aluminum(111)/BaO-terminated barium stannate (001) interface | ML-r2SCAN+rVV10 (remark: this method failed a lab check) | interfacial work of separation: 0.81 J/m²